{"formula": "Au", "sg": "Fm-3m", "case": "dilute Mo solute", "xc": "ML-DFT-r2SCAN", "solution energy relative to the elemental solute [eV]": 1.35}
{"formula": "copper", "sg": "Fm-3m, No. 225", "case": "dilute In solute", "xc": "ML-DFT-r2SCAN", "solution energy relative to the elemental solute [eV]": 0.38}
{"formula": "A15 tungsten", "case": "dilute Bi solute", "xc": "ML-DFT-r2SCAN", "solution energy relative to the elemental solute [eV]": 3.85}
{"formula": "Ag", "sg": "P63/mmc", "case": "dilute Zr solute", "xc": "ML-DFT-r2SCAN", "solution energy relative to the elemental solute [eV]": 0.44}